Learned estimates of DFT results for materials that may not exist.

Calculations on InTi₄Zr in Cmmm with ML-DFT (r2SCAN) yield a phonon free energy F_ph(100 K) of 28.4 meV atom⁻¹. With ML-DFT (r2SCAN), we obtain for BiCsTe₂ in Fd3̄m an estimated minimum vertical gap between the valence and conduction bands of 1.56 eV. With ML-r²SCAN shifted to the HSE06 gap, we obtain for SnZrBa₃O₆ in R3̄ a 589 nm absorption coefficient due to k-conserving transitions of 0.0 per μm. With ML-r²SCAN+rVV10, we obtain for Rb₇Li₇Hf₇Te₇PbO₄₃ in R3 a Poisson's coefficient ν of 0.247. With ML-DFT (r2SCAN), we obtain for AlFeYSi₂ in P3m1 an elastic constant C13 of 55 GPa. Calculations on NbGaSr₂O₆ in I4/m with ML-DFT (r2SCAN) yield a phonon free energy F_ph(50 K) of 59.5 meV atom⁻¹. Calculations on AgGe₂BiTe₄Se₃ in P1̄ with ML-r²SCAN+rVV10 yield an elastic constant C13 of 16 GPa. Calculations on AsN₂H in R3m with ML-r²SCAN shifted to the HSE06 gap yield a reciprocal dispersive power of 26.2.